{"formula": "cubic PbTiO3(100)/SrH2(100) heterostructure, coincidence cell 2", "xc": "ML-r2SCAN+rVV10 with HSE06 band edges", "valence band offset Ev(PbTiO3) − Ev(SrH2) [eV]": -0.64}
{"formula": "Nb", "case": "silicon dissolved at low concentration", "xc": "ML-r²SCAN", "heat of solution with respect to the pure elemental solute [eV]": -1.10}
{"formula": "Ag(001) on La2SiO5(100) (X1 oxyorthosilicate structure)", "xc": "ML-r2SCAN+rVV10 with HSE06 band edges", "ΦBn [eV]": 2.88}
{"formula": "Ga2SiSe", "sg": "I-42d", "case": "interstitial Cl", "xc": "an ML model of the study of a defect (r2SCAN, against HSE06's band edges)", "remark": "further charges may be stable", "defect formation energy (DFE) with EF at the center of the band gap, under defect-favoring growth conditions [eV]": 2.87}